Estimates for ideal, clean interfaces

ML-estimated r2SCAN+rVV10 predicts that Zr3AlN(010) (Cmcm) on top of LaNi2(111) (Fd-3m) has a work of separation of 3 J/m².
ML-estimated r2SCAN+rVV10 gives NbAs(001) (I41md) on top of TiTc(100) (Pm-3m) a work of separation of 4.9 J/m².
ML-estimated r2SCAN+rVV10 predicts that Co2FeAl(100) (Fm-3m) on top of Mo2B(001) (I4/mcm) has a work of separation of 5.5 J/m².
ML-estimated r2SCAN+rVV10 predicts that V3Si(110) (Pm-3n) on top of Ti2O(10-10) (P-3m1) has a work of separation of 4.9 J/m².
ML-estimated r2SCAN+rVV10 predicts that Zr5Al3C(10-10) (P63/mcm) on top of Ta5B6(010) (Cmmm) has a work of separation of 4.4 J/m².
ML-estimated r2SCAN+rVV10 predicts that LaMg(110) (Pm-3m) on top of FeNi(101) (P4/mmm) has a work of separation of 2.8 J/m².
ML-estimated r2SCAN+rVV10 predicts that the polar orthorhombic hafnia-structured ZrO2(100)/Re(0001) interface (remark: this method failed a lab check: a work of adhesion's change between two substrates) has a work of separation of 1.8 J/m².
ML-estimated r2SCAN+rVV10 predicts that W(110) (Im-3m) on top of ThS2(100) (Pnma) (remark: this method failed a lab check: work of separation) has a work of separation of 2.2 J/m².
ML-estimated r2SCAN+rVV10 predicts that LaNi2(110) (Fd-3m) on top of Sr(10-10) (P63/mmc) has a work of separation of 1.7 J/m².
ML-estimated r2SCAN+rVV10 gives Ta2C(10-10) (P-3m1) on top of ZrGeO4(001) (I41/a) (remark: this method failed a lab check: work of separation) a work of separation of 2.9 J/m².
ML-estimated r2SCAN+rVV10 predicts that YCu5(10-10) (P6/mmm) on top of NbPd3(001) (I4/mmm) has a work of separation of 3.5 J/m².
ML-estimated r2SCAN+rVV10 predicts that the N-ended tungsten carbide-structured TaN(10−12)/Rh(111) interface (remark: this method has passed no lab check, and failed one on pairs that react) has a work of separation of 2.8 J/m².
ML-estimated r2SCAN+rVV10 predicts that Hf2S(10-12) (P63/mmc) on top of Nb4O5(100) (P42/nmc) has a work of separation of 3.5 J/m².
ML-estimated r2SCAN+rVV10 predicts that PtSn(10-10) (P63/mmc) on top of Zr5Si3(10-10) (P63/mcm) has a work of separation of 3 J/m².
ML-estimated r2SCAN+rVV10 gives BaSnO3(110) (Pm-3m) on top of KO(110) (Cmce) a work of separation of 0.8 J/m².
ML-estimated r2SCAN+rVV10 predicts that FeCo(110) (Pm-3m) on top of SrF2(110) (Fm-3m) (remark: this method failed a lab check: work of separation) has a work of separation of 0.7 J/m².
ML-estimated r2SCAN+rVV10 predicts that VB(111) (Cmcm) on top of Ni3B(010) (Pnma) has a work of separation of 5.4 J/m².
ML-estimated r2SCAN+rVV10 predicts that I4/mmm Pa(101) on Pnnm CuSe2(001) has a work of separation of 4.3 J/m².
ML-estimated r2SCAN+rVV10 gives Mg2SiO4(101) (Pnma) on top of YNbO4(010) (C2/c) a work of separation of 1 J/m².
ML-estimated r2SCAN+rVV10 gives I4/mmm MoSi2(110) on Cmcm YGe(001) a work of separation of 2.3 J/m².
ML-estimated r2SCAN+rVV10 gives VB2(10-11) (P6/mmm) on top of ZrN(100) (Fm-3m) a work of separation of 2.1 J/m².
ML-estimated r2SCAN+rVV10 gives Ti3O(10-10) (P-31c) on top of NbBO4(110) (I41/amd) (remark: this method failed a lab check: work of separation) a work of separation of 2.8 J/m².
ML-estimated r2SCAN+rVV10 gives Co(10-11) (P63/mmc) on top of CuAu(101) (P4/mmm) a work of separation of 3.3 J/m².
ML-estimated r2SCAN+rVV10 predicts that BiOI(001) (P4/nmm) on top of Rb2SnCl6(110) (Fm-3m) has a work of separation of 0.1 J/m².
ML-estimated r2SCAN+rVV10 gives TiW(110) (Fd-3m) [bcc (110)] on top of CdF2(110) (Fm-3m) (remark: this method failed a lab check: work of separation) a work of separation of 2.5 J/m².
ML-estimated r2SCAN+rVV10 gives Fm-3m LaH2(111) on Pm-3n V3Ge(111) a work of separation of 2.5 J/m².
ML-estimated r2SCAN+rVV10 predicts that ZrSi(010) (Cmcm) on top of Bi4Si3O12(100) (I-43d) (remark: this method failed a lab check: work of separation) has a work of separation of 1.2 J/m².
ML-estimated r2SCAN+rVV10 gives Fd-3m LaRu2(100) on P-4m2 AlInAs2(001) [zincblende (100)] (remark: this method failed a lab check: work of separation) a work of separation of 2.2 J/m².
ML-estimated r2SCAN+rVV10 gives Fd-3m YIr2(100) on Pm-3m RuAl(100) a work of separation of 4.2 J/m².
ML-estimated r2SCAN+rVV10 gives SrHfO3(010) (Pnma) on top of CuSbS2(001) (Pnma) a work of separation of 0.8 J/m².
ML-estimated r2SCAN+rVV10 gives NiAl(111) (Pm-3m) on top of Co2MnSi(111) (Fm-3m) a work of separation of 5.6 J/m².
ML-estimated r2SCAN+rVV10 gives ThSiO4(110) (I41/amd) on top of LaP(100) (Fm-3m) a work of separation of 0.8 J/m².